monoclinic Sr10P2Se7 in C2/m, #12 / ML-HSE / predicted least direct gap: 1.92 eV